# Approximate values from a learned model for known or invented materials (not simulated directly)

C2H12Cl2P8O10Sr (space group #2) was studied in ML-r2SCAN+rVV10, where its distance to the next conduction band equals 0.06 eV. Ni6MnV (space group #123) was studied in ML-r2SCAN, where its elastic constant (C11) equals 294 GPa. Al3Cu2La2 (space group #63) was studied in ML-r2SCAN, where its interband ε2 (1.5 eV) equals 24.4. Within ML-r2SCAN+U, Fe2Sr3TeO9 (space group #186) is found to have a widest phonon gap of 38 cm-1. Cu5Y (space group #10) was studied in ML-r2SCAN, where its bulk over shear modulus equals 2.61. NaCuP2S4 (space group R-3m) was studied in ML-r2SCAN+rVV10, where its mean sound speed equals 2.55 km/s. Co(0001) on N-ended Ta2N(11−21) (ε-Fe2N structure) was studied in ML-r2SCAN+rVV10 (remark: this method failed a lab check), where its work of adhesion (at most twice the metal's surface energy) equals 3.03 J/m². Ca2OClF (space group #156) was studied in ML-r2SCAN+rVV10 shifted to the HSE06 gap, where its refractive index at long wavelengths equals 1.68.